Estimates for ideal, clean interfaces

ML-predicted r2SCAN+rVV10 run on tetragonal Sn(100) on TaN(10-10) [P-6m2] finished: separation work = 1.03 J/m²
ML-predicted r2SCAN+rVV10 run on orthorhombic Mo2C(111) on tetragonal Ta3B2(111) finished: separation work = 5.09 J/m²
ML-predicted r2SCAN+rVV10 run on cubic LuIr2(110) on cubic Al(111) finished: separation work = 4.15 J/m²
ML-predicted r2SCAN+rVV10 run on R-3m Ti5Al2C3(0001) on P63/mcm Nb5N6(0001) finished: separation work = 2.16 J/m²
ML-predicted r2SCAN+rVV10 run on cubic Lu2Sn2O7(110) on monoclinic HfSe3(10-1) finished: separation work = 1.17 J/m²
ML-predicted r2SCAN+rVV10 run on orthorhombic ZnGeN2(010) on orthorhombic MgNb2O6(100) finished: separation work = 1.53 J/m²
ML-predicted r2SCAN+rVV10 run on orthorhombic Ru5Si3(010) on orthorhombic AlInN2(100) [wurtzite (11-20)] (remark: this method failed a lab check: work of separation) finished: separation work = 2.73 J/m²
ML-predicted r2SCAN+rVV10 run on TiSi2(010) [Fddd] on tetragonal TaRu(111) finished: separation work = 4.29 J/m²
ML-predicted r2SCAN+rVV10 run on hexagonal Ru(10-11) on rhombohedral PdCoO2(01-15) finished: separation work = 3.26 J/m²
ML-predicted r2SCAN+rVV10 run on Pnma Ni2Ge(101) on P63mc MgTe(10-10) (remark: this method failed a lab check: work of separation) finished: separation work = 1.26 J/m²
ML-predicted r2SCAN+rVV10 run on La(001)/Al2O3(01−12) (corundum structure) (remark: this method failed a lab check: a work of adhesion's change between two substrates) finished: ideal work of separation (W_sep) = 1.46 J/m²
ML-predicted r2SCAN+rVV10 run on hexagonal Mg(0001) on cubic TmMg(110) finished: separation work = 1.68 J/m²
ML-predicted r2SCAN+rVV10 run on orthorhombic Nb2B3(010) on cubic AuZn(100) finished: separation work = 4.22 J/m²
ML-predicted r2SCAN+rVV10 run on hexagonal Mo2GaC(10-12) on orthorhombic CaSO4(001) (remark: this method failed a lab check: work of separation) finished: separation work = 0.61 J/m²
ML-predicted r2SCAN+rVV10 run on tetragonal Zr9S2(101) on cubic CoGa(110) finished: separation work = 3.36 J/m²
ML-predicted r2SCAN+rVV10 run on cubic ScPdSb(110) on monoclinic BaBiO3(010) finished: separation work = 2.59 J/m²
ML-predicted r2SCAN+rVV10 run on I4/mmm In(001) on I4/mcm Zr2Ni(101) finished: separation work = 2.6 J/m²
ML-predicted r2SCAN+rVV10 run on Fm-3m InTe(100) on I4/mmm SnF4(001) (remark: this method failed a lab check: work of separation) finished: separation work = 0.33 J/m²
ML-predicted r2SCAN+rVV10 run on Fm-3m InTe(100) on Im-3m Ir3Ge7(100) finished: separation work = 1.16 J/m²
ML-predicted r2SCAN+rVV10 run on tetragonal CaGeN2(100) on tetragonal ZrO2(001) finished: separation work = 2.06 J/m²
ML-predicted r2SCAN+rVV10 run on I4/m Nb5Se4(100) on Pnma SrCO3(101) (remark: this method failed a lab check: work of separation) finished: separation work = 0.17 J/m²
ML-predicted r2SCAN+rVV10 run on orthorhombic Sr3As4(010) on tetragonal PtS(110) finished: separation work = 1.56 J/m²
ML-predicted r2SCAN+rVV10 run on tetragonal TaP(001) on monoclinic TaS3(10-2) finished: separation work = 3.01 J/m²
ML-predicted r2SCAN+rVV10 run on rhombohedral MgAl2Se4(0001) on tetragonal Bi2O2Se(101) finished: separation work = 0.27 J/m²